Estimates, from a fitted model

Columns: ML-estimated Debye temperature θ_D [kelvin]; ML-estimated thermal conductivity [W/m·K]
Ni2Ru2Y3, 250 9
MgPd2Bi, 170 23
Al1.01Co0.396Fe0.099Ni0.495, 540 31
Co1.67Ge0.33Zn11, 350 31
MnGaCu2 (Fm-3m), 300 47
GdGaPd, 220 13
AgGeON, 300 3.4
Be13Pb9 (C2/c), 250 17
TaMnS2, 300 8
Mg2.97Y0.03Co1.5Bi0.5, 320 11
TmAuAs2, 210 13
CuIr2B2, 320 15
TbTlSn, 190 14
Hf0.75Ta0.25, 150 15
Sr2ZnTe0.2W0.8O6, 370 2.2
SrNi2Sb2, 230 22